Machine-learning estimates, not calculations

ML-HSE06 gives potassium incorporated on the silicon sublattice adjacent to phosphorus incorporated on the silicon sublattice in 4H-SiC (space group P63mc) (remark: shallow levels aren't counted) a transition level above valence band (+2/+1) of 0.31 eV.
estimated HSE06 gives Te on O's site next to Te on O's site in alpha-quartz SiO2 (space group P3221) (remark: shallow levels aren't counted) a transition level above valence band (+2/+1) of 1.86 eV.
ML-estimated HSE06 gives an interstitial carbon atom adjacent to an interstitial vanadium atom in Si (remark: shallow levels aren't counted) a transition level above valence band (0/-1) of 1.06 eV.
estimated HSE06 gives lanthanum incorporated on the hafnium sublattice adjacent to an interstitial sodium atom in baddeleyite-type HfO2 (remark: shallow levels aren't counted) a transition level above valence band (0/-2) of 5.63 eV.